compound	symmetry	case	functional	remark	result
Nb₅Sb₄ in contact with diamond(001)	-	-	ML-r2SCAN with HSE06 band edges	this method failed a lab check	Ec − EF at the interface 4.06 eV
LiMg₂ScS₄	P2/m, No. 10	-	ML-r2SCAN	-	mh 0.91 m0
SrZr₀.₅Ti₀.₅O₃/PbZr₀.₇₅Sn₀.₂₅O₃ interface, (001) orientation, at the in-plane lattice constant of SrZr₀.₅Ti₀.₅O₃	-	-	an ML model of a dielectric-dependent hybrid + SOC	this method failed a lab check	valence-band offset (SrZr₀.₅Ti₀.₅O₃ minus PbZr₀.₇₅Sn₀.₂₅O₃) -0.95 eV
Y₂Ni₂O₅	P2₁, No. 4	Y_Ni–Ni_Y double antisite, charge: 0	ML-r2SCAN+U	-	total energy change on exchanging the positions of two nearby atoms 1.89 eV